Output of a DFT surrogate (not first-principles results).

[ML-r2SCAN+rVV10] AgMg(110) on C-ended WC(0001) (tungsten carbide structure) (remark: this method failed a lab check): work of adhesion (limited to the metal's work of cohesion) = 2.1 J/m^2
[ML-r2SCAN+rVV10] Au(111) on OsB2(210) (ruthenium diboride structure) (remark: this method failed a lab check): work of adhesion (limited to the metal's work of cohesion) = 2.4 J/m^2